crystal & symmetry & functional & estimated band-gap energy [eV] \\
\hline
Sc$_2$Zn$_3$Al & P6$_3$/mmc & ML-DFT-r2SCAN & 0.00 \\
Hf$_3$SnO & Pm$\bar{3}$m & ML-r2SCAN+rVV10 & 0.00 \\